Surrogate-model predictions (not calculations)

compound	space group	system	method	remark	result
KBrF6	R-3m	-	ML-HSE	-	optical permittivity ε_opt 2.32
I4/mmm TaNi2(001) on Fd-3m LiGa(110)	-	-	ML-r2SCAN+rVV10	this method failed a lab check	work of separation W_sep 3.15 J m⁻²
BaInPt₂Zn	R3	-	ML-r²SCAN	-	ΔE_f -0.71 eV/atom
CaCdOSe₃Sn	P3	at 300 K	ML-r²SCAN	-	κ_lat without phonon-isotope scattering 1.21 W/(m K)
interface of YLuO₃ with KTaO₃ on a (001) LaScO₃ substrate	-	-	an ML model of a dielectric-dependent hybrid with spin–orbit coupling	this method failed a lab check	band offset CBM(KTaO₃) − CBM(YLuO₃) -2.93 eV
CsF₆InKTl	R3	-	ML-r2SCAN+rVV10	-	predicted E_gap 4.92 eV
Ta₂NiS₆ homobilayer	-	-	ML-r2SCAN+rVV10	this method failed a lab check	ideal work of separation 0.328 J m⁻²
La₀.₆₇Pb₀.₁₆Hf₀.₁₃Si₀.₀₄Ox glass	-	-	ML-r2SCAN+rVV10	a learned potential made the glass	tensile modulus 73 GPa
IrSbSr(011) surface	Pnma	-	an ML model of the study of adsorption in HSE06 (starting from r2SCAN+rVV10's structures)	-	E_ad of O using HSE06 -0.06 eV
IrMoSe₂Te₂	P6̄m2	-	ML-r2SCAN+rVV10	-	modulus of rigidity 28.6 GPa
Cu₈Ga₂₁Ge₇Sr₉Y₃	R3̄m	-	ML-r²SCAN	-	modulus of rigidity 43.6 GPa
Si₀.₅₁S₀.₄₁Ga₀.₀₈ glass	-	-	ML-HSE	a learned potential made the glass	predicted band gap excluding tail states 2.31 eV
Al11O15N	P1	Mg on Al's site, in the growth that favours it most	ML-r2SCAN with HSE06 band edges	further charges may be stable	midgap formation energy 1.07 eV
BCrO₆Sc	P1	-	ML-r2SCAN+U	-	predicted E_gap 2.41 eV
amorphous La₀.₅Sc₀.₅O₀.₉₁P₀.₃₉/GaN insulator-semiconductor interface	-	-	ML-r2SCAN with hybrid band edges	a learned potential made the glass; this method failed a lab check	conduction band discontinuity (La₀.₅Sc₀.₅O₀.₉₁P₀.₃₉ relative to GaN) 1.11 eV
amorphous In81Co12Zn7 oxide	-	-	ML-r2SCAN+rVV10	a learned potential made the glass	tensile modulus 107 GPa